Surrogate-model predictions

| formula | method | work of separation [J/m²] |
|---|---|---|
| C15 ScNi$_2$(111)/cubic SrTl(111) interface | ML-r2SCAN+rVV10 | 2.13 |
| cubic ZrRu(111)/cubic LaS(100) interface | ML-r2SCAN+rVV10 | 2.61 |